Machine-learning estimates, not calculations

* La(001) on Pb-ended PbTiO3(100) (tetragonal perovskite structure): ML-estimated r2SCAN+rVV10 (remark: this method failed a lab check: a work of adhesion's change between two substrates) separation work 1.57 J m⁻²